Machine-learning estimates, not calculations

{"formula": "Si", "case": "Ag-Sb pair (AgSi–SbSi)", "xc": "surrogate HSE06 hybrid DFT", "binding energy (positive if they attract) (Fermi level at the conduction band's bottom) [eV]": 1.09}
{"formula": "monoclinic HfO2", "case": "Nb-Ti pair (NbHf–TiHf)", "xc": "ML-estimated HSE06 hybrid DFT", "remark": "shallow levels aren't counted", "transition level above valence band (-2/-3) [eV]": 5.49}
{"formula": "diamond-cubic Ge", "sg": "Fd-3m", "case": "S on Ge's site next to interstitial C", "xc": "estimated HSE06 hybrid DFT", "remark": "shallow levels aren't counted", "transition level above valence band (+1/0) [eV]": 0.01}
{"formula": "θ-Al2O3", "case": "Si-Te pair (SiAl–TeO)", "xc": "surrogate HSE06 hybrid DFT", "binding energy (positive if they attract) (Si_Al(+1) + Te_O(+3) → Si_Al–Te_O(+4)) [eV]": -1.19}